crystal, symmetry, functional, remark, result
Sr(001) in contact with Sr-terminated orthorhombic perovskite-type SrHfO₃(010), -, ML-r2SCAN+rVV10, this method failed a lab check, work of separation 0.9 J/m²
Pd₂VTe₃, #11, ML-r2SCAN meta-GGA, -, energy of formation -0.4 eV per atom